Formula  Space group  Theory  Vibrational free energy (50 K) [meV/atom]
O2 S1 Se1 Sr4  R3  ML-r2SCAN+rVV10  34
trigonal LiInP$_2$Se$_6$  P$\bar{3}$1c  ML-r2SCAN+rVV10  34
BaBeAsO6  P312  ML-DFT (r2SCAN)  75
YMg3As3  R-3  ML-r2SCAN+rVV10  34